Estimates for ideal, clean interfaces

ML-estimated r2SCAN+rVV10 gives a TiRe(110) (Pm-3m)/CuSbS<sub>2</sub>(001) (Pnma) stack (remark: this method failed a lab check: work of separation) a work of separation W<sub>sep</sub> of 3.1 J m-2. ML-estimated r2SCAN+rVV10 gives an Ir(100) (Fm-3m)/CoGe(100) (C2/m) stack a work of separation W<sub>sep</sub> of 4.13 J m-2. ML-estimated r2SCAN+rVV10 predicts that a MoO<sub>2</sub>(100) (P4<sub>2</sub>/mnm)/RbHoSe<sub>2</sub>(0001) (R-3m) stack (remark: this method failed a lab check: work of separation) has a work of separation W<sub>sep</sub> of 0.35 J m-2. ML-estimated r2SCAN+rVV10 gives Cmcm SrSn(010) on I4/mmm In(001) a work of separation W<sub>sep</sub> of 0.92 J m-2. ML-estimated r2SCAN+rVV10 gives P63/mmc Hf(0001) on P63/mmc Na3P(0001) (remark: this method failed a lab check: work of separation) a work of separation W<sub>sep</sub> of 0.89 J m-2. ML-estimated r2SCAN+rVV10 predicts that Zn(0001)/MoO<sub>2</sub>(010) (remark: this method has passed no lab check, and failed one on pairs that react) has a work of separation W<sub>sep</sub> of 0.67 J m-2. ML-estimated r2SCAN+rVV10 predicts that a LaCd(110) (Pm-3m)/Li(100) (Im-3m) stack has a work of separation W<sub>sep</sub> of 1.19 J m-2. ML-estimated r2SCAN+rVV10 predicts that a LaS(100) (Fm-3m)/TiAl<sub>3</sub>(001) (I4/mmm) stack has a work of separation W<sub>sep</sub> of 1.6 J m-2. ML-estimated r2SCAN+rVV10 gives I4/mmm Y2BiO2(103) on P4/mbm V3B2(100) a work of separation W<sub>sep</sub> of 2.29 J m-2. ML-estimated r2SCAN+rVV10 gives a PtIn<sub>2</sub>(110) (Fm-3m)/ZrO<sub>2</sub>(110) (Pca2<sub>1</sub>) stack (remark: this method failed a lab check: work of separation) a work of separation W<sub>sep</sub> of 0.94 J m-2. ML-estimated r2SCAN+rVV10 gives an Ag(100) (Fm-3m)/TaAs(001) (I4<sub>1</sub>md) stack a work of separation W<sub>sep</sub> of 2.75 J m-2. ML-estimated r2SCAN+rVV10 predicts that an Ag(100) (Fm-3m)/Li<sub>2</sub>S(111) (Fm-3m) stack (remark: this method failed a lab check: work of separation) has a work of separation W<sub>sep</sub> of 0.55 J m-2. ML-estimated r2SCAN+rVV10 predicts that Fm-3m PaN(111) on P21/m MoTe2(001) has a work of separation W<sub>sep</sub> of 2.28 J m-2. ML-estimated r2SCAN+rVV10 predicts that Fm-3m NbC(100) on Pnma TiSi(001) has a work of separation W<sub>sep</sub> of 2.24 J m-2. ML-estimated r2SCAN+rVV10 predicts that Pm-3m YZn(100) on P-3m1 Zr5Te6(11-20) has a work of separation W<sub>sep</sub> of 2.1 J m-2. ML-estimated r2SCAN+rVV10 predicts that an YSi<sub>2</sub>(11-20) (P6/mmm)/SrY<sub>2</sub>O<sub>4</sub>(100) (Pnma) stack (remark: this method failed a lab check: work of separation) has a work of separation W<sub>sep</sub> of 0.67 J m-2. ML-estimated r2SCAN+rVV10 predicts that a ScAl<sub>3</sub>(100) (Pm-3m)/CaTe(100) (Fm-3m) stack (remark: this method failed a lab check: work of separation) has a work of separation W<sub>sep</sub> of 0.52 J m-2. ML-estimated r2SCAN+rVV10 predicts that an Au(100) (Fm-3m)/As<sub>2</sub>S<sub>3</sub>(010) (P2<sub>1</sub>/c) stack (remark: this method failed a lab check: work of separation) has a work of separation W<sub>sep</sub> of 0.6 J m-2. ML-estimated r2SCAN+rVV10 gives a TiN(100) (Fm-3m)/PtGe<sub>2</sub>(010) (Pnnm) stack a work of separation W<sub>sep</sub> of 1.43 J m-2. ML-estimated r2SCAN+rVV10 gives a ZrSiS(001) (P4/nmm)/TaSi<sub>2</sub>(10-11) (P6<sub>4</sub>22) stack a work of separation W<sub>sep</sub> of 1.09 J m-2. ML-estimated r2SCAN+rVV10 gives a Ta<sub>2</sub>Si(101) (I4/mcm)/Tm(0001) (P6<sub>3</sub>/mmc) stack a work of separation W<sub>sep</sub> of 3.39 J m-2. ML-estimated r2SCAN+rVV10 predicts that a Bi(0001) (R-3m)/YGe<sub>3</sub>(010) (Cmcm) stack has a work of separation W<sub>sep</sub> of 1.23 J m-2. ML-estimated r2SCAN+rVV10 gives a NiAl(110) (Pm-3m)/Sc<sub>2</sub>O<sub>3</sub>(110) (Ia-3) stack (remark: this method failed a lab check: work of separation) a work of separation W<sub>sep</sub> of 1.24 J m-2. ML-estimated r2SCAN+rVV10 predicts that Pnma Sb2Se3(100) on F-43m InSb(110) has a work of separation W<sub>sep</sub> of 0.24 J m-2.